The numbers that follow are not calculations or measurements: all are machine-learned estimates of what the specified method would give. Some random noise has been added.

Within the estimated r2SCAN+rVV10 approximation, the interfacial work of separation for the interface between Pd(001) and delafossite-type PtCoO2(01-12) containing 4.3 Mg atoms per square nanometre (remark: this method has passed no lab check, and failed one on pairs that react) takes the value 2.17 J/m2.
If estimated HSE06 is used for Ca at a site normally held by Si next to Fe occupying one Si site in SiGe, ordered as zinc blende (the real alloy is random) (remark: all defects neutral), the resulting defect-defect binding energy is 0.88 eV.
For reference, the estimated r2SCAN+rVV10 work of separation (relaxed, with the impurity staying on whichever surface gives the lower energy) for Al(111) on molybdenum disilicide-type MoSi2(101) with a sheet density of 3.7e14 Si atoms per cm² trapped beneath the film (remark: this method has passed no lab check, and failed one on pairs that react) is 2.07 J/m².
Going by estimated r2SCAN, the interfacial segregation energy (energy at the preferred interface site, taking the semiconductor interior as zero) for the C interstitial at the buried interface of Pb-covered Si(110) (remark: an idealized interface) should be -1.0 eV.
The estimated r2SCAN data give the dopant segregation energy (positive if the dopant prefers the semiconductor interior to every interface site) for an extra Na atom between lattice sites at the interface of RhSn2 on Si(001) (remark: an idealized interface) as about -1.6 eV.
The estimated HSE06 number for the neutral complex binding energy of an extra Mo atom between lattice sites immediately neighbouring the V_Ga defect in GaP is 4.7 eV.
